At the ML-r2SCAN level, ordered Sn0.5Ge0.5As (#12) shows a static k value of 14.1. At the ML-r2SCAN level, Mg6ThO8 (#225) shows a static k value of 14.6. According to ML-r2SCAN, C15H9BrN2O (#2) has a static k value of 4.27. According to ML-r2SCAN+U and HSE06, Ni2PtHfO6 (R3) has a static k value of 12.7. At the ML-r2SCAN level, rubidium hexafluorogermanate (#14) shows a static k value of 5.30. According to ML-HSE06, Ca6Co5O15 (#5) has a static k value of 13.4. According to ML-r2SCAN0, Ge3BRhO9 (#1) has a static k value of 5.97. At the ML-r2SCAN and r2SCAN+rVV10 level, Ba2SnSeTe3 (#40) shows a static k value of 12.2. According to ML-r2SCAN+U and HSE06, KCu(CdO4)2 (#148) has a static k value of 9.5. According to ML-r2SCAN0, Y3FeO6 (#36) has a static k value of 13.3. According to ML-HSEsol, ordered In0.5Ga0.5Se (#36) has a static k value of 13.0. At the ML-r2SCAN level, Ba4LaSmNb2O12 (#4) shows a static k value of 43.5. According to ML-r2SCAN and r2SCAN+rVV10, Ba2YInS5 (#36) has a static k value of 12.9. According to ML-r2SCAN+U and HSE06, ZnCaF4 (#30) has a static k value of 7.9. According to ML-r2SCAN, Mg2AsO3(PO4) (#8) has a static k value of 7.3. At the ML-r2SCAN+U+rVV10 and HSE06 level, Na5CrBr8 (#65) shows a static k value of 5.56. At the ML-r2SCAN level, TlMnPO4 (#4) shows a static k value of 12.2. According to ML-r2SCAN and r2SCAN+rVV10, Cd2In4CuAgSe9 (#1) has a static k value of 11.3. At the ML-PBEsol+U level, NaFe10AgO16 (#1) shows a static k value of 20.2. According to ML-r2SCAN, Zn2Au2O3 (C2/c) has a static k value of 11.0. At the ML-r2SCANh level, Li7AsO6 (#146) shows a static k value of 9.0. According to ML-r2SCAN+U, with HSE06's ε∞, Al2ZnGa2NiO8 (#18) has a static k value of 9.6. According to ML-r2SCAN and r2SCAN+rVV10, Ba3Sn2P4 (C2/c) has a static k value of 18.1. According to ML-r2SCAN and r2SCAN+rVV10, Na4PdSi2S8 (#2) has a static k value of 9.5.